CsGeB$_{3}$O$_{7}$(111) surface (Fmm2), from the bulk band edges | ML-r²SCAN | ionization energy: 7.1 eV
Tl$_{3}$AsO$_{4}$(10$\bar{1}$0) surface (P6$_{3}$), from the bulk band edges | ML-HSE06 | ionization energy: 5.8 eV
Rh$_{2}$Ge$_{3}$S$_{3}$(0001) surface (R$\bar{3}$), from the bulk band edges | ML-HSE06 | ionization energy: 5.0 eV
MgZn$_{3}$Si$_{4}$P$_{8}$(101) surface (P$\bar{4}$), from the bulk band edges | ML-r2SCAN+rVV10 | ionization energy: 5.4 eV
KCsC$_{2}$O$_{4}$(10$\bar{2}$) surface (P2$_{1}$/c), from the bulk band edges | ML-r2SCAN+rVV10 | ionization energy: 5.2 eV
InBr(010) surface (Cmcm), from the bulk band edges | ML-r²SCAN | ionization energy: 4.4 eV
C$_{12}$H$_{14}$N$_{2}$O$_{10}$U(001) surface (P$\bar{1}$), from the bulk band edges | ML-HSE06 | ionization energy: 7.2 eV
SrCr(PO4)2 (C2/m), (40-1) surface, from the bulk band edges | ML-HSE06 | ionization energy: 8.6 eV
SrGa$_{2}$Te$_{2}$Se$_{2}$(101) surface (Cccm), from the bulk band edges | ML-r2SCAN+rVV10 | ionization energy: 5.7 eV
KNaNi2O4 (C2/m), (113) surface, from the bulk band edges | ML-r2SCAN+U | ionization energy: 4.0 eV
Sr3Ga2P4 (Pnnm), (100) surface, from the bulk band edges | ML-r²SCAN | ionization energy: 3.3 eV
Sn$_{2}$Ge$_{2}$ClF$_{7}$(100) surface (C2), from the bulk band edges | ML-r2SCAN+U | ionization energy: 6.6 eV
WSeS(11$\bar{2}$2) surface (P$\bar{3}$m1), from the bulk band edges | ML-HSE06 | ionization energy: 5.3 eV
Al$_{7}$Zn$_{2}$Sn$_{2}$P$_{11}$(102) surface (P$\bar{4}$), from the bulk band edges | ML-HSE06 | ionization energy: 5.9 eV
Cd$_{5}$ZnSe$_{6}$(001) surface (Pm), from the bulk band edges | ML-r²SCAN | ionization energy: 5.8 eV
Sr$_{2}$GaMoO$_{6}$(011) surface (P2$_{1}$/c), from the bulk band edges | ML-HSE06 | ionization energy: 4.1 eV